Approximate values: calculated results with some random noise added.

For the E_v(TeO3) - E_v(Si2N2O) of the β-TeO3(01-12)/orthorhombic Si2N2O(110) interface, approximate r2SCAN+rVV10 with HSE06 band edges yields -0.20 eV.
Approximate r2SCAN meta-GGA two-dimensional migration barrier ΔE_m in the (1 0 0) plane (upper limit) for vacancy-mediated Nb diffusion on the Hf sublattice in monoclinic hafnium oxide (3- charge state): 4.15 eV.
The table lists the approximate LDA (VASP, on a learned potential's structure) E_seg per defect for a Σ5(310) grain boundary in Mo with S in hole 1 and O in hole 2 as -1.9 eV.
When monolayer HfNI stacked on monolayer HfSSe (remark: this method failed a lab check: barrier for holes) is treated with approximate r2SCAN+rVV10 with HSE06 band edges, the E_v(HfSSe) - E_v(HfNI) is -0.6 eV.
When the antimony dopant replacing silicon at site 1 of atomic plane 1 (coordinated by 4 Si) at the interface between silicon and amorphous Pt0.50Si0.50, sample 1 is treated with approximate r2SCAN (VASP, unrelaxed, k points: 4, spin orbit: False), the electron SBH shift is about -0.4 eV.
Checked the approximate r2SCAN+rVV10 rigid work of separation for the Ag(110)/single-layer α-In2Se3 (octahedral In down) contact and got 0.76 J m-2.
For the complex formed by Sn replacing In and N replacing O in bixbyite indium oxide (Ia-3), the approximate HSE06 hybrid DFT E_b for neutral pair from neutral constituents (positive means attraction) is about 1.71 eV.
Note that the approximate r2SCAN+rVV10 with HSE06 band edges E_c(AlGaN2) - E_c(Ta2O5) for the orthorhombic AlGaN2(100) [wurtzite (11-20)]/monoclinic Ta2O5(100) interface is 1.2 eV.
The GB segregation free energy obtained with approximate r2SCAN meta-GGA for Cu in hcp Co at 600 K is -0.16 eV.
Based on approximate HSE06 hybrid DFT, the change in the band offsets of GaP relative to Si for lead occupying the silicon site at the interface of GaP grown on (001)-oriented silicon (1.69·10¹⁴ at./cm²) is estimated at 0.11 eV.
The approximate r2SCAN meta-GGA lowest total energy found for defects 4.01 Å apart minus that of the nearest pair in the +1 charge state for the complex formed by substitutional Sn and substitutional As in α-germanium is about 0.02 eV.
